Output of a DFT surrogate (not first-principles results).

formula, theory, remark, electron tunneling barrier [eV]
a-SrBeO₂/GaN, ML-r2SCAN with hybrid band edges, a learned potential made the glass; this method failed a lab check, 1.64
a-Hf₀.₉Si₀.₁O₁.₄₅N₀.₃₆/GaN, ML-r2SCAN with hybrid band edges, a learned potential made the glass; this method failed a lab check, 1.54
amorphous Dy0.8Mg0.2O1.4 on 4H-SiC, ML-r2SCAN with hybrid band edges, a learned potential made the glass; this method failed a lab check; 4f levels left out, -0.15
a-Sn₀.₆B₀.₄O₁.₈/4H-SiC, ML-r2SCAN with hybrid band edges, a learned potential made the glass; this method failed a lab check, -1.13
a-Lu₀.₆Fe₀.₄O₁.₀₉N₀.₂₇/SiGe, ML-r2SCAN with hybrid band edges, a learned potential made the glass; this method failed a lab check, 1.50
a-HfO₂/Ga₂AsP, ML-r2SCAN with hybrid band edges, a learned potential made the glass; this method failed a lab check, 1.68
a-Si₀.₉Al₀.₁O₁.₉₅/MoTe₂ monolayer, "ML-r2SCAN with hybrid band edges, after melting in r2SCAN", this method failed a lab check, 2.33
amorphous Hf0.7Nb0.3O2.15 on 4H-SiC, ML-r2SCAN with hybrid band edges, a learned potential made the glass; this method failed a lab check, 0.19
a-Al₀.₈Y₀.₂O₁.₅/MoSe₂ monolayer, ML-r2SCAN with hybrid band edges, a learned potential made the glass; this method failed a lab check, 2.06
amorphous Mg0.6Be0.4O1 on InSb, ML-r2SCAN with hybrid band edges, a learned potential made the glass; this method failed a lab check, 3.45
a-Ti₀.₈Hf₀.₂Cr₁.₉/GaN, ML-r2SCAN with hybrid band edges, a learned potential made the glass; this method failed a lab check, 0.84
a-Mg₂Y₂O₅/WS₂ monolayer, ML-r2SCAN with hybrid band edges, a learned potential made the glass; this method failed a lab check, 2.97